ML estimates for known or invented materials (not calculations)

AsBe2InTe2 (space group #9) | ML-r2SCAN, without spin-orbit coupling, averaged at 300 K, over all directions | avg. mh* 0.39 m₀
Br5CdK2Na (space group #36) | ML-r2SCAN+rVV10 | mh* 3.5 m₀
C8H10N2O4 (space group #2) | ML-r2SCAN+rVV10 | mh* 6.2 m₀
AgCsH2 (space group #122) | ML-r2SCAN | mh* 1.17 m₀
CaF11HgK3Th (space group #2) | ML-r2SCAN | mh* 10.7 m₀
S5Sb2Si (space group #107) | ML-r2SCAN+rVV10 | mh* 0.85 m₀
C13H15Cl2NO3Ru (space group #2) | ML-r2SCAN+rVV10 | mh* 20.4 m₀
O15Sn5SrZn4 (space group #123) | ML-HSE06 with spin-orbit coupling where it matters, averaged at 300 K, over all directions | average effective mass of holes with the HSE06 hybrid functional 1.96 m₀
Br8CeHgK2 (space group #10) | ML-r2SCAN+rVV10 | mh* 3.9 m₀
BeK2MgS6Sc2 (space group #12) | ML-r2SCAN | mh* 0.87 m₀
Nd2Ti2O7 (space group Fd-3m) | ML-r2SCAN | mh* 1.76 m₀
Mg3N4SrTi (space group #99) | ML-r2SCAN | mh* 1.35 m₀
AcF3 (space group #191) | ML-r2SCAN+U | mh* 3.3 m₀
Na2BaCoV2O8 (space group P21/c) | ML-r2SCAN+U | mh* 8.0 m₀
Bi4Cr3F28Ti (space group #2) | ML-r2SCAN+U | mh* 13.4 m₀
spinel Al2HgS4 | ML-r2SCAN | mh* 0.87 m₀